Predictions of a model fitted to DFT for real and hypothetical materials

crystal, space group, case, functional, remark, (0/-) charge transition level above the VBM [eV]
Rb3Sc3Po2Se4, C2/m, Se vacancy, ML-r2SCAN with HSE06 band edges, further charges may be stable, 1.49
chalcopyrite BeGeP2, -, Al_Ge, ML-HSE, further charges may be stable, 0.05
orthoenstatite-type magnesium metagermanate, -, O_i, ML-r2SCAN with HSE06 band edges, further charges may be stable, 2.88
Bi2S3, Pbcn, S vacancy, ML-HSE, further charges may be stable, 1.70
zinc germanium diphosphide (ZnGeP2), "I-42d, #122", Vac_P, ML-r2SCAN with HSE06 band edges, further charges may be stable, 0.84
CdMg3Te4, "P-4m2, #115", Li_Mg, ML-r2SCAN+rVV10 with HSE06 band edges, further charges may be stable, 0.48
Sm7LaO12, "C2/c, #15", N_O, ML-r2SCAN with HSE06 band edges, further charges may be stable; 4f levels left out, 2.22
copper zinc tin selenide (Cu2ZnSnSe4), "I-4, #82", Mn_Sn, ML-HSE, further charges may be stable, 0.21
Be2TeS, "I-42d, #122", Cl_S, ML-r2SCAN with HSE06 band edges, further charges may be stable, 2.96
TaTiN3, "Amm2, #38", N_Ti, ML-HSE, further charges may be stable, 1.18
Ca2TiO4, Pnma, interstitial O, ML-r2SCAN with HSE06 band edges, further charges may be stable, 2.86
Ti3O3N2, "Cmcm, #63", Al_Ti, ML-HSE, further charges may be stable, 0.33